Estimates, from a fitted model

ML-estimated refractive index
FSbSrZn 2.9
Ga4Ge3O15Sr3 1.8
N2H8SeBr6 1.9
CaSe6Sr2W 2.8
Mn0.98Fe0.01Sn0.194Te0.776Sc0.04B2O6 1.9
Ni0.29Cu0.71SO4 1.7
La2TeF4 2.1
KO8S2Y 1.6
CsCdH3 (Pnma) 1.8
S0.4Te0.6 4.0
ClH6NaO7 1.4
Ag9Cl2N18V4 2.7
INNa4O6W 1.7
AgCl6Ta (P42/mcm, #132) 2.0
As2BeF4H8 (Pnma, #62) 1.6